Surrogate-model predictions

HfZrO4 in Pc, Sc on Hf's site next to interstitial F, an ordered alloy by ML-predicted HSE06 => Eb (isolated defects minus complex) for (Sc_Hf-F_i)^{2-} from Sc_Hf^{-} + F_i^{-} 0.03 eV
diamond cubic Si in Fd-3m, Sn on Si's site next to interstitial Mn by estimated HSE06 => Eb (isolated defects minus complex) for (Sn_Si-Mn_i)^{2+} from Sn_Si^{0} + Mn_i^{2+} 0.1 eV
quartz (silica) in P3_221, Na_Si-Zr_Si complex by ML-HSE06 (remark: shallow levels aren't counted) => trap level Et − Ev (2-/3-) 4.25 eV
hexagonal boron nitride, N_B-Co_i complex by ML-HSE06 (remark: shallow levels aren't counted) => trap level Et − Ev (-/2-) 5.53 eV